Estimates from a network trained on simulations for real and hypothetical materials (not first-principles results).

## UInSb6 (P4/mmm), (111) surface
ML-RPBE results
RPBE adsorption energy of O: -0.63 eV

## a-Hf0.7Ga0.3O1.85–InP interface
ML-r2SCAN with hybrid band edges results
remark: a learned potential made the glass; this method failed a lab check
conduction band step from InP to Hf0.7Ga0.3O1.85: 2.30 eV